{"compound": "Ba4Sn4GeTe3O4", "space_group": "P63mc, #186", "method": "ML-r²SCAN", "r2SCAN gap without the coupling [eV]": 1.01}
{"compound": "Cu2ZnTiTe4", "space_group": "I-42m, #121", "method": "ML-r²SCAN", "r2SCAN gap without the coupling [eV]": 0.61}